ML estimates for known or invented materials (not calculations)

Compound	Space group	Functional	Result
Mo2TlLiO8	P-1	ML-r²SCAN	elastic constant (C66) 27.6 GPa
Ni4ScAs3	P4/mmm	ML-r²SCAN	elastic constant (C33) 205 GPa